Estimated by a model fitted to DFT

Compound, Theory, Remark, Work of separation [J/m²]
hexagonal NbN(10-12) on L12 NbRh3(100), ML-estimated r²SCAN+rVV10, -, 4.62
hexagonal Mg(0001) on layered antiperovskite Na4OI2(001), ML-estimated r²SCAN+rVV10, this method failed a lab check: work of separation, 0.16
L12 NbRh3(100) on tetragonal AlGaAs2(100) [zincblende (110)], ML-estimated r²SCAN+rVV10, this method failed a lab check: work of separation, 3.2
orthorhombic Pd3S(111) on tetragonal V3B2(100), ML-estimated r²SCAN+rVV10, -, 4.64
rutile IrO2(101) on cubic ScPd3(100), ML-estimated r²SCAN+rVV10, -, 3.98
cubic CoSi2(110) on cubic LaZn(111), ML-estimated r²SCAN+rVV10, -, 2.72
Pm-3m ScPt(110) on F-43m InP(100), ML-estimated r²SCAN+rVV10, this method failed a lab check: work of separation, 2.09
Fd-3m LiGa(100) on P42/mnm IrO2(110), ML-estimated r²SCAN+rVV10, -, 3.24
hexagonal WC(10-11) on cubic Ir(100), ML-estimated r²SCAN+rVV10, -, 6.05
YSi(111) (CrB structure)–Cu(001) interface, ML-estimated r²SCAN+rVV10, "this method has passed no lab check, and failed one on pairs that react", 2.38
orthorhombic V3B4(112) on fcc Cu(111), ML-estimated r²SCAN+rVV10, -, 3.39
tetragonal FeNi(100) on rhombohedral MoB2(10-14), ML-estimated r²SCAN+rVV10, -, 4.02
Im-3m Mo(110) on P21/c Bi2O3(10-1), ML-estimated r²SCAN+rVV10, this method failed a lab check: work of separation, 1.24
P41212 SiO2(100) on Pnna GeAsSe(001), ML-estimated r²SCAN+rVV10, -, 0.14
hcp Os(10-11) on hexagonal TaB2(10-11), ML-estimated r²SCAN+rVV10, -, 4.64
Fm-3m HfC(100) on P63/mmc C(0001), ML-estimated r²SCAN+rVV10, -, 0.48
tetragonal TaMoN(001) on monoclinic NbSb2(001), ML-estimated r²SCAN+rVV10, -, 1.98
Pu2C3-type Y2C3(100) on trigonal La2O2Se(01-11), ML-estimated r²SCAN+rVV10, this method failed a lab check: work of separation, 1
Fm-3m Rh(111) on Pnma BaSi2O5(100), ML-estimated r²SCAN+rVV10, this method failed a lab check: work of separation, 0.42
orthorhombic ZrSi(111) on rhombohedral ZnSnF6(01-12), ML-estimated r²SCAN+rVV10, this method failed a lab check: work of separation, 1.06
cubic V3Sb(111) on trigonal SrZn2P2(0001), ML-estimated r²SCAN+rVV10, this method failed a lab check: work of separation, 2.9
orthorhombic ScAlO3(110) on cubic MgS(100), ML-estimated r²SCAN+rVV10, -, 0.69
α-V3S(101) on orthorhombic Mo2C(010), ML-estimated r²SCAN+rVV10, -, 4.92
tetragonal WO3(001) on orthorhombic AlGaN2(100) [wurtzite (11-20)], ML-estimated r²SCAN+rVV10, -, 1.14